Surrogate-model predictions

With ML-estimated r2SCAN, we obtain for migration of the Hf interstitial in cubic gallium arsenide [F-43m] (zinc-blende, charge state +4) a migration barrier of 2.11 eV.
Calculations on a Cu substitutional on Be neighboring a Te substitutional on O (Cu_{Be}–Te_{O}) in bromellite (beryllium oxide) with surrogate HSE06 yield a binding energy (positive if they attract) (Cu_Be(0) + Te_O(0) → Cu_Be–Te_O(0)) of 1.57 eV.
With surrogate HSE06, we obtain for an Al substitutional on Si neighboring an As substitutional on O (Al_{Si}–As_{O}) in α-quartz silica [P3221] a binding energy (positive if they attract) (Fermi level at the valence band's top) of 5 eV.
Calculations on a N substitutional on As neighboring a Si substitutional on As (N_{As}–Si_{As}) in zinc-blende aluminum arsenide [F-43m] with ML-estimated HSE06 yield a binding energy (positive if they attract) (N_As(0) + Si_As(-1) → N_As–Si_As(-1)) of 0.04 eV.
Calculations on migration of the Si interstitial in monoclinic gallium oxide [C2/m] (β-phase, charge state 0) with estimated HSE06 yield a migration barrier of 0.62 eV.
With ML-estimated HSE06, we obtain for an Al substitutional on Ge neighboring a K interstitial defect (Al_{Ge}–K_{i}) in zinc-blende Si0.5Ge0.5 (modeled as an ordered alloy) a binding energy (positive if they attract) (Al_Ge(-1) + K_i(+1) → Al_Ge–K_i(0)) of 0.47 eV.
With surrogate HSE06, we obtain for an Ag substitutional on Al neighboring a La substitutional on Al (Ag_{Al}–La_{Al}) in wurtzite aluminum nitride (remark: shallow levels aren't counted) a transition level below conduction band (-1/-2) of 3.27 eV.
Calculations on diffusion of Si-site Cr via Si vacancies in cubic silicon [Fd-3m] (diamond-cubic, charge state -2) with ML-predicted r2SCAN yield a migration barrier of 1.65 eV.